Surrogate-model predictions

Crystal & Theory & Remark & Result \\
\hline
P63/mmc Re(10-10) on R-3m TlBiTe2(0001) & ML-predicted r²SCAN+rVV10 & this method failed a lab check: work of separation & interface separation energy 1.2 J/m^2 \\
P$\bar{6}$m2 TaN(10$\bar{1}$0)/P$\bar{6}$m2 WN(0001) interface & ML-predicted r²SCAN+rVV10 & - & interface separation energy 3.7 J/m^2 \\
Pm$\bar{3}$m LaCd(100)/Im$\bar{3}$m Fe(100) interface & ML-predicted r²SCAN+rVV10 & - & interface separation energy 2.4 J/m^2 \\
Im$\bar{3}$m W(110)/P4$_{2}$/nmc ZrO$_{2}$(001) interface & ML-predicted r²SCAN+rVV10 & this method failed a lab check: work of separation & interface separation energy 2.2 J/m^2 \\
I41/amd ThCl4(001) on P4/nmm BaHCl(001) & ML-predicted r²SCAN+rVV10 & - & interface separation energy 0.3 J/m^2 \\
R32 Ni$_{3}$Se$_{2}$(10$\bar{1}$1)/P2$_{1}$/c As$_{2}$Se$_{3}$(010) interface & ML-predicted r²SCAN+rVV10 & this method failed a lab check: work of separation & interface separation energy 0.5 J/m^2 \\
P42/nmc HfO2(001) on Fdd2 Au2O3(010) & ML-predicted r²SCAN+rVV10 & - & interface separation energy 2.3 J/m^2 \\
film of Ag(001) on Ta-terminated TaB$_{2}$(0001) & ML-predicted r²SCAN+rVV10 & this method has passed no lab check, and failed one on pairs that react & work of interfacial separation per unit area 3.2 J/m^2 \\
P6322 Ni3N(0001) on P-31m Ta2N(0001) & ML-predicted r²SCAN+rVV10 & - & interface separation energy 6.1 J/m^2 \\
R$\bar{3}$m Ge$_{4}$As$_{2}$Te$_{7}$(0001)/R$\bar{3}$m KErS$_{2}$(0001) interface & ML-predicted r²SCAN+rVV10 & - & interface separation energy 0.3 J/m^2 \\
Pm$\bar{3}$m MgAg(111)/Fm$\bar{3}$m Ac(111) interface & ML-predicted r²SCAN+rVV10 & - & interface separation energy 1.9 J/m^2 \\
Fm$\bar{3}$m VN(100)/Pm$\bar{3}$m PdCu$_{3}$(100) interface & ML-predicted r²SCAN+rVV10 & - & interface separation energy 2 J/m^2 \\